Machine-learning estimates, not calculations

We ran estimated HSE06 on a pair made of a manganese substitutional on hafnium and nitrogen at an interstitial site in monoclinic HfO2 and found that its binding energy (> 0 is attractive) for (Mn_Hf–N_i)²⁻ formed from Mn_Hf⁻ + N_i⁻ is 0.6 eV.